crystal; space group; case; method; tensile surface stress averaged over directions [N/m]
AgTa3O8 (0 1 1) surface; Ibam, No. 72; -; ML-r²SCAN; 3.30
Sr2RhAl3 (0001) surface; R-3m, No. 166; -; ML-r²SCAN; 1.98
MnCr3Fe6Ni2 (0 1 0) surface; C2/m, No. 12; -; ML-r²SCAN; 1.24
In2SnS4 (1 1 1) surface; C2/m, No. 12; -; ML-r²SCAN; 0.20
BaZnGa2Ge4Pd2 (1 0 0) surface; Pmm2, No. 25; -; ML-r²SCAN; 0.93
AgAsF6; P42/mcm; (102) surface; ML-r²SCAN; 0.31
Ba3La4O9 (01-12) surface; R32, No. 155; -; ML-r²SCAN; 0.44
Sn2Se3S (-1 1 1) surface; P-1, No. 2; -; ML-r²SCAN+rVV10; 0.29
Rh2Ni3Cu; P4/mmm; (100) surface; ML-r²SCAN; 1.70
manganese sulfate (MnSO4); Pnma, No. 62; (0 1 1) surface; ML-r²SCAN+U; 0.29
Ca6Zn3Ag4Rh (0 1 0) surface; Cm, No. 8; -; ML-r²SCAN; 0.52
Ca2RhH5 (1 1 6) surface; I4mm, No. 107; -; ML-r²SCAN; 0.44
LaWO4Cl (0 1 0) surface; P-1, No. 2; -; ML-r²SCAN; 0.48
HfZrS (1 0 0) surface; Cmmm, No. 65; -; ML-r²SCAN; 1.54
Ir8Pt; I4/mmm; (100) surface; ML-r²SCAN; 3.47
RaMnO3 (0001) surface; R-3m, No. 166; -; ML-r²SCAN+U; 0.59